Within ML-r2SCAN, LaRh4Mo5 in P4/mmm is found to have a reflectivity (550 nm) of 63.7 %.
Within ML-r2SCAN, Sr12Ir6Mg in Im-3, cubic is found to have a reflectivity (550 nm) of 45.7 %.